Predictions of a model fitted to DFT (not calculations).

crystal, symmetry, system, method, remark, result
CrZrGeC, "P-3m1, trigonal", -, ML-r2SCAN meta-GGA, -, bulk modulus B 145 GPa
W5Mg2O15, "P2/c, monoclinic", -, ML-HSE06 hybrid DFT, -, estimated band gap 1.00 eV
Sb (antimony), "R-3m, rhombohedral", dilute solid solution of thorium, ML-r²SCAN+rVV10, -, solution energy relative to the elemental solute -0.51 eV
Fm-3m SnF3(100) on Pnma LaAsTe(001), -, -, ML-r²SCAN+rVV10 with HSE06 band edges, -, VBO (SnF3 relative to LaAsTe) -3.06 eV
Co4Ir3Sc, "P63/m, hexagonal", "neutral cobalt monovacancy, Co-rich limit", ML-r2SCAN meta-GGA, -, ΔE_f 1.39 eV
Ca6Pd2Bi, Immm, (015) surface, ML-r2SCAN meta-GGA, -, work function 2.89 eV
NpGdO5, "C2/c, monoclinic", -, ML-r2SCAN meta-GGA, -, estimated band gap 1.17 eV
NdBa2SbO6, "Fm-3m, cubic", -, ML-r2SCAN meta-GGA, -, shear modulus G 70 GPa
V2Th2C3, "C2/m, monoclinic", -, ML-r2SCAN meta-GGA, -, estimated band gap 0.00 eV
AcTlO3, "P21/m, monoclinic", "one actinium and one thallium atom with their lattice sites swapped, charge: 0", ML-r2SCAN meta-GGA, -, total energy change on exchanging the positions of two nearby atoms 1.38 eV
non-crystalline Ge27Se21S52 (at.%), -, -, ML-HSE06 hybrid DFT, a learned potential made the glass, estimated electronic band gap ignoring tail states 2.89 eV
Nb6PtMg, Pm-3, (211) surface, ML-r2SCAN meta-GGA, -, work function 3.89 eV
MnMo4V5, "P4/mmm, tetragonal", (103) surface, ML-r2SCAN meta-GGA, -, work function 4.29 eV
RuO2(100) [P42/mnm]/Tm2O3(110) [Ia-3], -, -, ML-r²SCAN+rVV10 with HSE06 band edges, this method failed a lab check; 4f levels left out, barrier height Φ_Bn 3.38 eV
ordered BOI0.75Cl0.25, "C2, monoclinic", -, ML-r²SCAN+rVV10, -, "lattice contribution to the thermal conductivity at room temperature (directional average, single isotope per element, r2SCAN + BTE) 2.56 W/(m·K)"
MgAs2O6, "P-31m, trigonal", "(10-11) surface, from the bulk band edges", ML-r²SCAN+U, -, ionisation energy 8.81 eV